Surrogate-model predictions

{"compound": "CuZn(110)/B-ended MgB2(10−14) (aluminium diboride structure) interface", "method": "ML-r²SCAN+rVV10", "remark": "this method has passed no lab check, and failed one on pairs that react", "work of separation [J/m²]": 2.1}
{"compound": "R-3m Ti8C5(01-12) on Pm-3m RbGeI3(100)", "method": "ML-r²SCAN+rVV10", "remark": "this method failed a lab check: work of separation", "work of separation [J/m²]": 1.2}
{"compound": "R-3m NaLuS2(10-14)/Pnma SrHfO3(001)", "method": "ML-r²SCAN+rVV10", "work of separation [J/m²]": 0.9}
{"compound": "Fm-3m YB12(111)/Pnnm PtGe2(101)", "method": "ML-r²SCAN+rVV10", "work of separation [J/m²]": 2.4}